Estimates, from a fitted model

# ML-estimated ε_0; ML-estimated highest zone-centre phonon frequency [cm-1]; ML-estimated volume per atom [Å³]; ML-estimated temperature of fusion [K]
Er2S2O = 16, 474, 18.9, 2000
MgC₂O₅ = 5.2, 1786, 11.0, 910
Si₂P₂O = 9, 793, 18.2, 1500
BaTi₀.₈₃Nb₀.₁₇O₃ = 120, 741, 13.1, 1900
Cu₅Se₂Br₂O₈ = 7.9, 782, 15.2, 900
Co₂Sb₂Se₇ = 28, 281, 22, 940
NiNd₂S₄ = 21, 355, 20, 1700
Zn₄NdB₃O₁₀ = 10, 1280, 11.3, 1500
ZnVNaO₄ = 8, 886, 13.4, 1100
Mo₂EuKO₈ = 10, 938, 15.1, 1400
LaMn₀.₉Co₀.₁O₃ = 19, 632, 12.0, 2000
NbZrSmO₆ = 28, 831, 12.8, 2200
BeSiP2 = 10, 613, 16.5, 2000
TeF6 = 3.9, 734, 15.2, 260
Ag₂₀Cs₃Te₁₃ = 16, 169, 27, 1100
Tm3NbO7 = 23, 869, 12.8, 2300
Nb₂Ni₂Zn₂O₉ = 15, 805, 11.0, 1700
Yb₂Te₃ = 18, 138, 32, 1600
FeH₄Br₂O₂ = 5.9, 2446, 13.8, 550
Nd₆Br₁₃ = 9, 182, 32, 1100
Sr₅Ta₃.₈Sb₀.₂O₁₅ = 33, 900, 13.4, 2000
MgPrPO = 19, 449, 18.6, 2000
LaPrSrO₄ = 26, 575, 16.4, 2200
BaRb₂P₄O₁₂ = 6.2, 1202, 16.0, 1100
V₂.₂₆₃Nd₀.₀₁₃₁Cr₀.₃₁₄₉Ti₀.₄₀₇O₅ = 22, 791, 10.4, 1900
Tl₄ZrLaO₆ = 39, 598, 18.8, 1300
Al₀.₂₆Y₀.₇₄N = 27, 670, 13.7, 2300
CoPdF6 (R-3) = 6.4, 555, 12.3, 780
Mo₂Ca₃P₃H₁₅O₂₂ = 7.5, 2789, 10.1, 830
AlO₈PTe₂ = 12, 1065, 13.1, 1100
Ta₅Ca₃NO₁₄ = 46, 966, 12.5, 2000
RbAsS₃ = 8, 454, 28, 680